Properties predicted by machine learning for possibly hypothetical materials (not first-principles results)

When Sr₈P₅At [I-4] is calculated with ML-r²SCAN+rVV10, the estimated band gap is 1.9 eV. We ran ML-GGA-PBEsol on Zn₅Ga₂Li₄ [R-3m] and found that its estimated band gap is 0.0 eV.